Calculated results with some random noise added

We ran approximate HSE on a Si vacancy next to Ga on the Si site (VSi–GaSi) in 4H-SiC (P63mc, no. 186) (remark: Ga_Si–v_Si(-4) may not be converged; Ga_Si–v_Si can rearrange into a lower defect; v_Si(-4) may not be converged; v_Si can rearrange into a lower defect) and found that its pair binding energy for E_F at the CBM (positive if bound) is -1.34 eV.
When N on the O site next to Hf on the In site (NO–HfIn) in c-In2O3 is calculated with approximate HSE, the pair binding energy for (Hf_In-N_O) (q = 0) formed from Hf_In (q = +1) + N_O (q = -1) (positive if bound) is 0.52 eV.
When Mg on Hf's site next to Mg on Hf's site in monoclinic HfO2 (P21/c) is calculated with approximate HSE (remark: the host may rearrange around Mg_Hf–Mg_Hf(0)), the pair binding energy for (Mg_Hf-Mg_Hf) (q = 0) formed from Mg_Hf (q = 0) + Mg_Hf (q = 0) (positive if bound) is 0.67 eV.
When P on the Si site next to N on the O site (PSi–NO) in zircon-type ZrSiO4 is calculated with approximate HSE, the pair binding energy for (N_O-P_Si) (q = -2) formed from N_O (q = -1) + P_Si (q = -1) (positive if bound) is -0.05 eV.